Predictions of a model fitted to DFT (not first-principles results):

ML-DFT-HSE06 predicts that Nb on Hf's site in Sr6CaHf(BO3)6 in R-3 (remark: further charges may be stable) has a transition level ε(0/-) measured from the VBM of 4.25 eV.

ML-DD-RSH-CAM gives a Mg$_{\mathrm{Bi}}$ center in BiInSb$_{2}$O$_{7}$ in I4$_{1}$22 (remark: further charges may be stable) a transition level ε(0/-) measured from the VBM of 0.84 eV.

ML-DD-RSH-CAM gives U on S's site in Na3Bi3US8 in R-3m (remark: further charges may be stable) a transition level ε(0/-) measured from the VBM of 2.08 eV.

ML-DFT-HSE06 gives a V$_{\mathrm{Na}}$ center in Na$_{2}$Mg$_{2}$S$_{3}$O$_{12}$ in Pbcn (remark: further charges may be stable) a transition level ε(0/-) measured from the VBM of 0.82 eV.

ML-DD-RSH-CAM predicts that a K$_{\mathrm{Ra}}$ center in Y$_{2}$Ra$_{2}$O$_{5}$ in C2/m (remark: further charges may be stable) has a transition level ε(0/-) measured from the VBM of 1.66 eV.

ML-DD-RSH-CAM gives a Re$_{\mathrm{O}}$ center in melilite-type ZnBa$_{2}$Ge$_{2}$O$_{7}$ (remark: further charges may be stable) a transition level ε(0/-) measured from the VBM of 5.49 eV.

ML-r²SCAN with HSE06 band edges predicts that Sb on Sn's site in CaSnF6 in Fm-3m (remark: further charges may be stable) has a transition level ε(0/-) measured from the VBM of 6.18 eV.

ML-DFT-HSE06 predicts that N on Se's site in MgSe in P63mc (remark: further charges may be stable) has a transition level ε(0/-) measured from the VBM of 0.83 eV.

ML-DFT-HSE06 gives a V$_{\mathrm{N}}$ center in Ba$_{3}$RhC$_{3}$N$_{3}$ in P6$_{3}$/m (remark: further charges may be stable) a transition level ε(0/-) measured from the VBM of 0.87 eV.

ML-r²SCAN+rVV10 with HSE06 band edges gives Tb on Sn's site in CuAlSnSe4 in I-4 (remark: further charges may be stable; 4f levels left out) a transition level ε(0/-) measured from the VBM of 0.21 eV.

ML-DFT-HSE06 gives a Ga$_{\mathrm{Pr}}$ center in Pr$_{2}$(HPO$_{3}$)$_{3}$·H$_{2}$O in P2$_{1}$/c (remark: further charges may be stable; 4f levels left out) a transition level ε(0/-) measured from the VBM of 4.78 eV.

ML-DFT-HSE06 gives a Ba$_{\mathrm{Se}}$ center in GaAuBaSe$_{3}$ in P4/n (remark: further charges may be stable) a transition level ε(0/-) measured from the VBM of 1.55 eV.

ML-r²SCAN with HSE06 band edges gives a Si$_{\mathrm{Mn}}$ center in Cr$_{2}$SnMn$_{2}$O$_{6}$F$_{2}$ in I4$_{1}$/amd (remark: further charges may be stable) a transition level ε(0/-) measured from the VBM of 2.71 eV.

ML-DD-RSH-CAM gives a Co$_{\mathrm{Ga}}$ center in Ga$_{2}$In$_{6}$AlAs$_{6}$P$_{3}$ in P2$_{1}$/c (remark: further charges may be stable) a transition level ε(0/-) measured from the VBM of 0.09 eV.

ML-DD-RSH-CAM gives a Na$_{\mathrm{Ba}}$ center in YBa$_{2}$SbO$_{6}$ in Fm$\bar{3}$m (remark: further charges may be stable) a transition level ε(0/-) measured from the VBM of 1.48 eV.

ML-DD-RSH-CAM predicts that a V$_{\mathrm{O}}$ center in Mg$_{3}$CaSi$_{2}$O$_{8}$ in Cc (remark: further charges may be stable) has a transition level ε(0/-) measured from the VBM of 8.19 eV.

ML-r²SCAN with HSE06 band edges predicts that a Mg$_{\mathrm{Ga}}$ center in GaScSr$_{2}$S$_{5}$ in Cmc2$_{1}$ (remark: further charges may be stable) has a transition level ε(0/-) measured from the VBM of 0.51 eV.

ML-r²SCAN with HSE06 band edges gives a Li$_{\mathrm{Zn}}$ center in Sn$_{2}$Zn$_{2}$AsP$_{3}$ in C2 (remark: further charges may be stable) a transition level ε(0/-) measured from the VBM of 0.01 eV.

ML-r²SCAN+rVV10 with HSE06 band edges gives Li on Mg's site in CaMg2As2 in P-3m1 (remark: further charges may be stable) a transition level ε(0/-) measured from the VBM of 0.03 eV.

ML-DFT-HSE06 gives a Mg$_{\mathrm{Al}}$ center in AlTlGeS$_{3}$ in P2$_{1}$/m (remark: further charges may be stable) a transition level ε(0/-) measured from the VBM of 0.00 eV.

ML-r²SCAN+rVV10 with HSE06 band edges gives an Ag$_{\mathrm{Zn}}$ center in ZnAg$_{2}$GeSe$_{4}$ in Pmn2$_{1}$ (remark: further charges may be stable) a transition level ε(0/-) measured from the VBM of 0.10 eV.

ML-r²SCAN+rVV10 with HSE06 band edges predicts that a V$_{\mathrm{Rb}}$ center in Rb$_{2}$Te in Fm$\bar{3}$m (remark: further charges may be stable) has a transition level ε(0/-) measured from the VBM of 1.11 eV.

ML-r²SCAN+rVV10 with HSE06 band edges predicts that a Fe$_{\mathrm{Te}}$ center in InAgTeSe in Cc (remark: further charges may be stable) has a transition level ε(0/-) measured from the VBM of 0.59 eV.

ML-r²SCAN+rVV10 with HSE06 band edges gives a Li$_{\mathrm{Zn}}$ center in kesterite-type ZnCu$_{2}$GeTe$_{4}$ (remark: further charges may be stable) a transition level ε(0/-) measured from the VBM of 0.02 eV.